Surrogate-model predictions

{"compound": "monoclinic HfO2", "space_group": "P21/c", "system": "Hf on O's site next to interstitial Fe", "method": "surrogate hybrid DFT (HSE06)", "remark": "shallow levels aren't counted", "transition level above valence band (+8/+7) [eV]": 1.52}